Learned estimates of DFT results for possibly hypothetical materials

With ML-r2SCAN+rVV10, we obtain for a NbC(100)/TaB(111) junction, lattice match 3 (remark: this method failed a lab check) an ideal work of separation (W_sep) of 3.40 J/m². With ML-r2SCAN+rVV10, we obtain for a CdZnTe2(100) [zincblende (110)]/BaWO4(101) junction (remark: this method failed a lab check) an ideal work of separation (W_sep) of 0.30 J/m². With ML-r2SCAN+rVV10, we obtain for Pm-3m YMg(110) on P63/mmc Pt2B(0001) (remark: this method failed a lab check) an ideal work of separation (W_sep) of 3.97 J/m². With ML-r2SCAN+rVV10, we obtain for a Ga2Te5(100)/Ag(111) junction (remark: this method failed a lab check) an ideal work of separation (W_sep) of 0.97 J/m². Calculations on a SrMg(100)/MoP(10-11) junction with ML-r2SCAN+rVV10 (remark: this method failed a lab check) yield an ideal work of separation (W_sep) of 2.48 J/m². With ML-r2SCAN+rVV10, we obtain for a NaHoS2(10-14)/Hf2Ge(101) junction (remark: this method failed a lab check) an ideal work of separation (W_sep) of 1.36 J/m². With ML-r2SCAN+rVV10, we obtain for an orthorhombic perovskite BaTiO3(010)/YF3(010) junction (remark: this method failed a lab check) an ideal work of separation (W_sep) of 1.22 J/m². With ML-r2SCAN+rVV10, we obtain for Fddd TiGe2(010) on I4/mmm La2O2Te(103) (remark: this method failed a lab check) an ideal work of separation (W_sep) of 0.88 J/m². Calculations on a Mo2C(010)/Zn2V2O7(111) junction with ML-r2SCAN+rVV10 (remark: this method failed a lab check) yield an ideal work of separation (W_sep) of 2.60 J/m². Calculations on a NbB2(0001)/PbSe(111) junction with ML-r2SCAN+rVV10 (remark: this method failed a lab check) yield an ideal work of separation (W_sep) of 2.09 J/m². Calculations on a TiO2(100) [P42/mnm]/CuAlS2(101) junction with ML-r2SCAN+rVV10 (remark: this method failed a lab check) yield an ideal work of separation (W_sep) of 0.87 J/m². Calculations on a Bi2GeO5(110)/NdGaO3(100) junction, lattice match 2 with ML-r2SCAN+rVV10 (remark: this method failed a lab check) yield an ideal work of separation (W_sep) of 1.35 J/m². With ML-r2SCAN+rVV10, we obtain for a cubic ZnS(110)/ZnGeN2(010) junction (remark: this method failed a lab check) an ideal work of separation (W_sep) of 0.99 J/m². With ML-r2SCAN+rVV10, we obtain for a Co2FeAl(111)/CdBr2(0001) [4H polytype] junction (remark: this method failed a lab check) an ideal work of separation (W_sep) of 0.58 J/m². Calculations on Cmcm ZrSi2(001) on I41/amd TiO2(101) with ML-r2SCAN+rVV10 (remark: this method failed a lab check) yield an ideal work of separation (W_sep) of 1.14 J/m². With ML-r2SCAN+rVV10, we obtain for a SrTiO3(110)/BaSrTi2O6(100) [perovskite (110)] junction (remark: this method failed a lab check) an ideal work of separation (W_sep) of 3.08 J/m². Calculations on a Gd2Ti2O7(100)/BaCu2O2(112) junction with ML-r2SCAN+rVV10 (remark: this method failed a lab check) yield an ideal work of separation (W_sep) of 1.47 J/m². With ML-r2SCAN+rVV10, we obtain for a NbC(100)/CsH(100) junction (remark: this method failed a lab check) an ideal work of separation (W_sep) of 0.51 J/m². Calculations on an OsAl2(001)/ThRh3(110) junction with ML-r2SCAN+rVV10 (remark: this method failed a lab check) yield an ideal work of separation (W_sep) of 4.52 J/m². Calculations on a Mg3P2(100)/PtSn2(110) junction with ML-r2SCAN+rVV10 (remark: this method failed a lab check) yield an ideal work of separation (W_sep) of 1.12 J/m². With ML-r2SCAN+rVV10, we obtain for a NbIr3(110)/Ge(110) junction (remark: this method failed a lab check) an ideal work of separation (W_sep) of 4.19 J/m². With ML-r2SCAN+rVV10, we obtain for a Ca3AsN(110)/NaCl(100) junction (remark: this method failed a lab check) an ideal work of separation (W_sep) of 0.44 J/m². Calculations on a MoN(11-20)/Bi(0001) junction with ML-r2SCAN+rVV10 (remark: this method failed a lab check) yield an ideal work of separation (W_sep) of 1.33 J/m². With ML-r2SCAN+rVV10, we obtain for a TlF(100)/BaSb2O6(10-11) junction (remark: this method failed a lab check) an ideal work of separation (W_sep) of 0.40 J/m².